Estimated by a model fitted to DFT

With surrogate r2SCAN+rVV10, we obtain for an Au(001)/PtSi(111) (MnP structure) stack (remark: this method has passed no lab check, and failed one on pairs that react) an interfacial cleavage energy of 2.4 J m⁻².
Calculations on the Nb3Pt(110)/ScPtSb(110) interface with surrogate r2SCAN+rVV10 (remark: this method failed a lab check: work of separation) yield a work of separation (WoS) of 3 J m⁻².
Calculations on the PtSe2(0001)/Tc(0001) interface with surrogate r2SCAN+rVV10 yield a work of separation (WoS) of 1.9 J m⁻².
With surrogate r2SCAN+rVV10, we obtain for P-3m1 NiTe2(0001) on P-3m1 SrZn2As2(0001) (remark: this method failed a lab check: work of separation) a work of separation (WoS) of 0.5 J m⁻².
With surrogate r2SCAN+rVV10, we obtain for the NdHg(100)/Nb5Si3(110) interface a work of separation (WoS) of 2.9 J m⁻².